Within ML-r2SCAN+rVV10 with HSE06 band edges, cuprite cuprous oxide (110) covered by cubic ruthenium monosilicide (100) is found to have a valence-band offset (RuSi minus Cu$_2$O) of 0.80 eV.
Within ML-r2SCAN+rVV10 with HSE06 band edges, trigonal SrMg$_2$N$_2$(0001) covered by monoclinic magnesium molybdate (010) is found to have a valence-band offset (MgMoO$_4$ minus SrMg$_2$N$_2$) of -3.32 eV.
P4/nmm LaOF(001) on Cmcm Ca3VN3(100) was studied in ML-r2SCAN+rVV10 with HSE06 band edges, where its valence-band offset (LaOF minus Ca$_3$VN$_3$) equals -3.50 eV.
Within ML-r2SCAN+rVV10 with HSE06 band edges, tetragonal Th$_2$N$_2$Te(103) covered by cubic sodium chloride (100) is found to have a valence-band offset (NaCl minus Th$_2$N$_2$Te) of -4.00 eV.
β-YSF(0001) covered by tetragonal barium tungstate (001) was studied in ML-r2SCAN+rVV10 with HSE06 band edges, where its valence-band offset (BaWO$_4$ minus YSF) equals -2.02 eV.
Within ML-r2SCAN+rVV10 with HSE06 band edges, triclinic HZO(110) [baddeleyite (110)] covered by orthorhombic Cs$_2$Se$_3$(110) is found to have a valence-band offset (Cs$_2$Se$_3$ minus HfZrO$_4$) of 2.06 eV.
Within ML-r2SCAN+rVV10 with HSE06 band edges, Pm-3m BaZrO3(110) on F-43m BeTe(110) is found to have a valence-band offset (BaZrO$_3$ minus BeTe) of -3.41 eV.
Within ML-r2SCAN+rVV10 with HSE06 band edges, α-SrTa$_2$O$_6$(100) covered by cubic germanium(110) is found to have a valence-band offset (Ge minus SrTa$_2$O$_6$) of 4.84 eV.
I41/amd TiO2(112) on P-4m2 Si3Ge(112) [diamond structure (110)], fit 2 was studied in ML-r2SCAN+rVV10 with HSE06 band edges, where its valence-band offset (TiO$_2$ minus Si$_3$Ge) equals -3.15 eV.
tetragonal iron trigallide (001) covered by rhombohedral sodium bifluoride (01$\bar{1}$2) was studied in ML-r2SCAN+rVV10 with HSE06 band edges, where its valence-band offset (NaHF$_2$ minus FeGa$_3$) equals -6.35 eV.
hexagonal zinc oxide (11$\bar{2}$0) covered by silicon carbide (110) [F$\bar{4}$3m] was studied in ML-r2SCAN+rVV10 with HSE06 band edges, where its valence-band offset (SiC minus ZnO) equals 1.52 eV.
rhombohedral germanium telluride (11$\bar{2}$0) covered by tetragonal Ga$_2$AsP(100) [zincblende (110)] was studied in ML-r2SCAN+rVV10 with HSE06 band edges, where its valence-band offset (Ga$_2$AsP minus GeTe) equals -0.55 eV.
Within ML-r2SCAN+rVV10 with HSE06 band edges, R-3m BaNiF6(10-10) on F-43m CuI(110) is found to have a valence-band offset (BaNiF$_6$ minus CuI) of -3.21 eV.
cubic zinc aluminate (110) covered by orthorhombic bismuth indate (010), coincidence cell 2 was studied in ML-r2SCAN+rVV10 with HSE06 band edges, where its valence-band offset (BiInO$_3$ minus ZnAl$_2$O$_4$) equals 0.64 eV.
I-42d MgSiAs2(101) on P21/c La2Si2O7(011) was studied in ML-r2SCAN+rVV10 with HSE06 band edges, where its valence-band offset (MgSiAs$_2$ minus La$_2$Si$_2$O$_7$) equals 2.73 eV.
Within ML-r2SCAN+rVV10 with HSE06 band edges, trigonal silicon nitride (10$\bar{1}$0) covered by orthorhombic strontium hydride (100) is found to have a valence-band offset (SrH$_2$ minus Si$_3$N$_4$) of 0.10 eV.
Within ML-r2SCAN+rVV10 with HSE06 band edges, tetragonal hafnium oxide (001) covered by orthorhombic thorium disulfide (001) is found to have a valence-band offset (ThS$_2$ minus HfO$_2$) of 3.22 eV.
Within ML-r2SCAN+rVV10 with HSE06 band edges, α-GaGeTe(0001) covered by tetragonal CdZnTe$_2$(100) [zincblende (110)] is found to have a valence-band offset (CdZnTe$_2$ minus GaGeTe) of -0.58 eV.
cubic silicon(100) covered by tetragonal K$_2$HgO$_2$(001) was studied in ML-r2SCAN+rVV10 with HSE06 band edges, where its valence-band offset (K$_2$HgO$_2$ minus Si) equals -0.39 eV.
orthorhombic ScAlN$_2$(100) [wurtzite (11-20)] covered by tetragonal bismuth oxychloride (001) was studied in ML-r2SCAN+rVV10 with HSE06 band edges, where its valence-band offset (BiOCl minus ScAlN$_2$) equals -2.75 eV.
Within ML-r2SCAN+rVV10 with HSE06 band edges, cubic rubidium fluoride (100) covered by cubic ruthenium monosilicide (100) is found to have a valence-band offset (RuSi minus RbF) of 5.09 eV.
c-BN(110) covered by cubic potassium hexachloropalladate(IV) (111) was studied in ML-r2SCAN+rVV10 with HSE06 band edges, where its valence-band offset (K$_2$PdCl$_6$ minus BN) equals -0.18 eV.
Within ML-r2SCAN+rVV10 with HSE06 band edges, orthorhombic potassium trisulfide (110) covered by β-KBiS$_2$(10$\bar{1}$1), coincidence cell 2 is found to have a valence-band offset (KBiS$_2$ minus K$_2$S$_3$) of -0.38 eV.
Within ML-r2SCAN+rVV10 with HSE06 band edges, P-3m1 Nd2O2Se(01-11) on Pbam Pb3O4(110) (remark: 4f levels left out) is found to have a valence-band offset (Nd$_2$O$_2$Se minus Pb$_3$O$_4$) of 0.81 eV.